Neural-network predictions for materials that may not exist.

ML-r2SCAN+rVV10 run on orthorhombic ordered Mn3AlSb1.5As1.5 (Fmmm) finished: predicted band gap with spin-orbit coupling = 0.00 eV
ML-r²SCAN run on trigonal Ti3NbCu2Si4Ru3 (P-3c1) finished: predicted band gap with spin-orbit coupling = 0.00 eV
ML-r²SCAN run on monoclinic CaYZr5Si2Rh (Cm) finished: predicted band gap with spin-orbit coupling = 0.00 eV
ML-r²SCAN run on monoclinic Sn2RhCa2 (C2/m) finished: predicted band gap with spin-orbit coupling = 0.00 eV